{"formula": "CaMg5N4", "sg": "P6_3/mmc, No. 194", "case": "(11-24) slab", "xc": "ML-DFT-r2SCAN", "ionization energy [eV]": 3.08}
{"formula": "Tl2ZnSnS4", "sg": "I-42m, No. 121", "case": "(110) slab", "xc": "ML-DFT-r2SCAN", "ionization energy [eV]": 4.86}
{"formula": "CdGa18P18S", "sg": "R3, No. 146", "case": "(01-12) slab", "xc": "ML-r²SCAN+rVV10", "ionization energy [eV]": 5.63}
{"formula": "Li4TiPo4", "sg": "Pnma, No. 62", "case": "(210) slab", "xc": "ML-r²SCAN+rVV10", "ionization energy [eV]": 5.07}
{"formula": "TiRuZnSi", "sg": "F-43m, No. 216", "case": "(110) slab", "xc": "ML-DFT-r2SCAN", "ionization energy [eV]": 4.25}
{"formula": "YGaO3", "sg": "Cmcm, No. 63", "case": "(132) slab", "xc": "ML-DFT-r2SCAN", "ionization energy [eV]": 6.05}
{"formula": "ordered CdSe0.75S0.25", "sg": "R3m, No. 160", "case": "(0001) slab", "xc": "ML-r²SCAN+rVV10", "ionization energy [eV]": 5.91}
{"formula": "V2O5", "sg": "C2/c", "case": "(110) surface", "xc": "ML-r²SCAN+rVV10", "ionization energy [eV]": 8.28}
{"formula": "ScNd3O6", "sg": "Ima2, No. 46", "case": "(101) slab", "xc": "ML-DFT-r2SCAN", "remark": "4f levels left out", "ionization energy [eV]": 5.25}
{"formula": "Li2AgF4", "sg": "P2_1/c, No. 14", "case": "(001) slab", "xc": "ML-DFT-r2SCAN", "ionization energy [eV]": 7.01}
{"formula": "Cd2Mg(BO3)2", "sg": "C2/m, No. 12", "case": "(001) slab", "xc": "ML-r²SCAN+rVV10", "ionization energy [eV]": 5.62}
{"formula": "SrZnBiH", "sg": "P4/nmm, No. 129", "case": "(100) slab", "xc": "ML-DFT-r2SCAN", "ionization energy [eV]": 3.61}
{"formula": "GdAl2F9", "sg": "P-3c1", "case": "(0001) surface", "xc": "ML-DFT-r2SCAN", "ionization energy [eV]": 9.77}
{"formula": "Ag2LiSbSe4", "sg": "Pc, No. 7", "case": "(010) slab", "xc": "ML-r²SCAN+rVV10", "ionization energy [eV]": 5.77}
{"formula": "LiGe3AsTe5", "sg": "Cm, No. 8", "case": "(31-1) slab", "xc": "ML-DFT-r2SCAN", "ionization energy [eV]": 4.92}
{"formula": "CrBiO3", "sg": "R-3c", "case": "(10-14) surface", "xc": "ML-DFT-r2SCAN", "ionization energy [eV]": 4.93}
{"formula": "LiSrMgAlS4", "sg": "Pc, No. 7", "case": "(010) slab", "xc": "ML-DFT-PBEsol", "ionization energy [eV]": 5.76}
{"formula": "AlSi31O64", "sg": "C2", "case": "(20-1) surface", "xc": "ML-DFT-r2SCAN", "ionization energy [eV]": 7.35}
{"formula": "FeVO4", "sg": "C2/m", "case": "(001) surface", "xc": "ML-r²SCAN+U", "ionization energy [eV]": 7.14}
{"formula": "Ag2HgSnS4", "sg": "I-42m", "case": "(110) surface", "xc": "ML-r²SCAN+rVV10", "ionization energy [eV]": 5.96}
{"formula": "La4Ti3O12", "sg": "R-3", "case": "(0001) surface", "xc": "ML-DFT-r2SCAN", "ionization energy [eV]": 5.44}
{"formula": "AgMg2GaS4", "sg": "Pmn21", "case": "(010) surface", "xc": "ML-r²SCAN+rVV10", "ionization energy [eV]": 6.30}
{"formula": "CaHfO2", "sg": "P6_3/mmc, No. 194", "case": "(10-11) slab", "xc": "ML-DFT-r2SCAN", "ionization energy [eV]": 2.89}
{"formula": "AuGaZrO4", "sg": "P31m, No. 157", "case": "(11-20) slab", "xc": "ML-DFT-r2SCAN", "ionization energy [eV]": 5.11}
{"formula": "YSF", "sg": "P2_13, No. 198", "case": "(110) slab", "xc": "ML-r²SCAN+rVV10", "ionization energy [eV]": 6.32}
{"formula": "Cs2Sc4Tl6Sn3O16", "sg": "P-1", "case": "(011) surface", "xc": "ML-DFT-r2SCAN", "ionization energy [eV]": 4.63}
{"formula": "BeHgSi2P4", "sg": "I-4, No. 82", "case": "(100) slab", "xc": "ML-DFT-r2SCAN", "ionization energy [eV]": 5.37}
{"formula": "scheelite-type KReO4", "case": "(001) slab", "xc": "ML-DFT-r2SCAN", "ionization energy [eV]": 8.00}
{"formula": "AgCd2GaSe4", "sg": "I-42m, No. 121", "case": "(102) slab", "xc": "ML-r²SCAN+rVV10", "ionization energy [eV]": 5.82}
{"formula": "Tl2Ge2O5", "sg": "Fm-3, No. 202", "case": "(100) slab", "xc": "ML-DFT-r2SCAN", "ionization energy [eV]": 5.81}
{"formula": "Nb2HfCl6", "sg": "Cmce, No. 64", "case": "(100) slab", "xc": "ML-r²SCAN+rVV10", "ionization energy [eV]": 5.20}
{"formula": "Na3Se4", "sg": "C2", "case": "(11-1) surface", "xc": "ML-r²SCAN+rVV10", "ionization energy [eV]": 4.48}